Crystal; Space group; Theory; Hydrostatic bulk modulus [GPa]
TaErGe; P4/nmm, #129; ML-DFT (r2SCAN); 118
YCu4S4; I-42m, #121; ML-DFT (r2SCAN); 81
Hf2GaFe5Si4Ni2; Pmm2, #25; ML-DFT (r2SCAN); 163
Pt8Ge; I4/mmm, #139; ML-DFT (r2SCAN); 252
SnMnCr6; P4/mmm, #123; ML-DFT (r2SCAN); 86
ScCl3; P63/m; ML-r2SCAN+rVV10; 12
Co4YB12; R-3m, #166; ML-DFT (r2SCAN); 249
Ta4AlSb; P4/mcc; ML-DFT (r2SCAN); 180